Estimates, from a fitted model

The room-temperature ML-estimated modulus of compression of Al₂Mo₂C is 181 GPa.
The room-temperature ML-estimated modulus of compression of Be₀.₂₇Zn₀.₇₃O is 158 GPa.